Rough figures, taken from calculations and perturbed at random.

Result for Mg on Al's site next to a vacancy of Al in wurtzite AlN (P63mc) (remark: Mg_Al–v_Al can rearrange into a lower defect), approximate PBE0 level, ε(−/2−) − Ev: about 3.56 eV.
The ε(−/2−) − Ev that approximate r²SCAN assigns to the Mg_Al–N_O pair in α-aluminum oxide (R-3c) (remark: Mg_Al–N_O(-2) is lower with its parts further apart) is 3.00 eV.
At the approximate HSE06 level, the ε(0/−) − Ev for Zn_Ga in beta-gallium(III) oxide (C2/m) is 0.8 eV.
For a system consisting of the Vac_O–H_i pair in rock-salt magnesia (remark: the atom fills the vacancy), the approximate HSE06 ε(3+/+) − Ev is 0.7 eV.
The table lists the approximate HSE06 ε(0/−) − Ev for the Y_Al–Y_Al pair in α-aluminum oxide (R-3c) as about 7.6 eV.
For the C_N–N_O pair in sinoite (disilicon dinitride oxide), the ε(2+/+) − Ev at the approximate PBE0 level of theory is about 0.2 eV.
If you need the ε(3+/+) − Ev for the Cl_O–Sn_Zn pair in zincite (zinc(II) oxide), approximate r²SCAN gives 0.99 eV.
Approximate r²SCAN predicts the ε(0/−) − Ev for the Cu_Ga–Sn_Ga pair in zinc-blende gallium(III) arsenide (F-43m) to be about 0.34 eV.
Based on approximate r²SCAN, the ε(0/2−) − Ev for the In_Hf–F_i pair in baddeleyite-type hafnia (remark: In_Hf–F_i(0) can rearrange into a lower defect; the host may rearrange around In_Hf–F_i(0); In_Hf–F_i can rearrange into a lower defect) is estimated at about 1.00 eV.
The predicted ε(0/−) − Ev for the Al_Si–Al_Si pair in 4H-silicon carbide (P63mc), using approximate r²SCAN, is 0.64 eV.
For B on Mg's site next to Na on Mg's site in MgO (Fm-3m), the ε(0/−) − Ev at the approximate r²SCAN level of theory is about 4.9 eV.
In this work, the ε(6+/5+) − Ev for the N_O–Nb_Zr pair in monoclinic zirconium dioxide (remark: N_O–Nb_Zr(+6) may not be converged; N_O–Nb_Zr(+5) may not be converged) at the approximate PBE0 level is about 1.47 eV.
Q: What is the approximate r²SCAN ε(4−/7−) − Ev for the Ta_Hf–O_i pair in HZO (HfZrO4) (Pc, an ordered alloy) (remark: the host may rearrange around Ta_Hf–O_i(-4); some electrons of Ta_Hf–O_i(-4) may be the host's own; the host may rearrange around Ta_Hf–O_i(-7); Ta_Hf–O_i(-7) may not be converged; some electrons of Ta_Hf–O_i(-7) may be the host's own)? A: 4.83 eV.
The ε(2+/+) − Ev that approximate PBE0 assigns to the Sc_Hf–Sr_Hf pair in HZO (HfZrO4) (Pc, an ordered alloy) (remark: the host may rearrange around Sc_Hf–Sr_Hf(+2); the host may rearrange around Sc_Hf–Sr_Hf(+1)) is 0.8 eV.
With exchange and correlation described by approximate HSE06, the ε(2+/0) − Ev for As on Ge's site next to Sb on Ge's site in rutile GeO2 (P42/mnm) is 3.5 eV.
The approximate r²SCAN functional places the ε(+/0) − Ev for the Ga_Si–Se_Si pair in diamond cubic silicon at 0.62 eV.
